# Surrogate-model predictions for possibly hypothetical materials (not first-principles results)

Gd6Y4Hf12Cu (P1) / ML-r2SCAN / average volume per atom 26 Å³ per atom
Zr3Se2 (I4/mmm) / ML-r²SCAN+rVV10 / average volume per atom 22 Å³ per atom
NbCoRuSn (F-43m) / ML-r2SCAN / average volume per atom 16 Å³ per atom
K2ZnWO2(AsO4)2 (C2) / ML-r2SCAN / average volume per atom 15 Å³ per atom
Ca2V8Th2Co15 (P2/m) / ML-PBEsol / average volume per atom 13 Å³ per atom
IrFe3In4O12 (P3_2) / ML-r²SCAN+U / average volume per atom 11 Å³ per atom
ordered TiIn0.2Ga0.8 (P4/mmm) / ML-r2SCAN / average volume per atom 16 Å³ per atom
NiTi2Co3C6 (R3m) / ML-r2SCAN / average volume per atom 9.2 Å³ per atom